Surrogate-model predictions

compound, system, method, binding energy (positive if they attract) (Cu_i(+1) + Li_i(+1) → Cu_i–Li_i(+2)) [eV]
monoclinic HfO2, Li(i)-Cu(i) complex, ML-predicted HSE06, 0.01